Surrogate-model predictions for known or invented materials (not calculations)

formula, theory, remark, estimated Tauc gap [eV]
amorphous As44Sb10Si12Se34, ML-r2SCAN with HSE06's shift, a learned potential made the glass; this method failed a lab check, 1.20